Estimates for ideal, clean interfaces

| formula | method | remark | work of separation [J/m²] |
|---|---|---|---|
| PdCu3 (110) on a Ti3Se4 (10-10) substrate | ML-estimated r2SCAN+rVV10 | - | 2 |
| NbIr (101) on a NbP (101) substrate | ML-estimated r2SCAN+rVV10 | - | 4.16 |
| Pm-3n Nb3Te(110) on Fd-3m YIr2(110) | ML-estimated r2SCAN+rVV10 | - | 5.26 |
| ScRh3 (100) on a LaPt2 (100) substrate | ML-estimated r2SCAN+rVV10 | - | 3.83 |
| Pt2Si (112) on a Zr2Ni (101) substrate | ML-estimated r2SCAN+rVV10 | - | 4.04 |
| K(110) on Ru-ended RuSi(111) (caesium chloride structure) | ML-estimated r2SCAN+rVV10 | this method has passed no lab check, and failed one on pairs that react | 1.16 |
| W (110)/α-cristobalite-structured SiO2 (001) interface | ML-estimated r2SCAN+rVV10 | this method failed a lab check: a work of adhesion's change between two substrates | 2.24 |
| Cu3Au (111)/SrMoO3 (110) interface | ML-estimated r2SCAN+rVV10 | this method has passed no lab check, and failed one on pairs that react | 1.42 |
| Fm-3m ThP(100) on Pnma SrHfO3(010) | ML-estimated r2SCAN+rVV10 | this method failed a lab check: work of separation | 2.01 |
| ScAl3N4 (010) [wurtzite (11-20)] on a Ba3P2O8 (0001) substrate | ML-estimated r2SCAN+rVV10 | - | 0.76 |
| Zr (10-10) on a Tc (10-11) substrate | ML-estimated r2SCAN+rVV10 | - | 4.94 |
| Ga4GeO8 (20-1) on an AlSb (111)B substrate | ML-estimated r2SCAN+rVV10 | - | 0.92 |